The ML-estimated longitudinal wave velocity of TiCoSb0.98Ga0.02 lies near 5.7 km/s.